According to ML-r²SCAN+rVV10, without spin-orbit coupling, averaged at 300 K, over all directions, K₂Cd₂Te₃ [P4₁2₁2, #92] has a ⟨mh*⟩ of 0.90 m_e.

At the ML-r²SCAN+rVV10 level, TaH₇Pb₂O₅ [P-1, #2] shows a hole mass of 1.97 m_e.

At the ML-r²SCAN+U level, Cs3VWCl2F9 [P-1] shows a hole mass of 25.7 m_e.

According to ML-r2SCAN meta-GGA, Ba₂Sr₉Ca₂Ti₃O₁₉ [P-1, #2] has a hole mass of 4.6 m_e.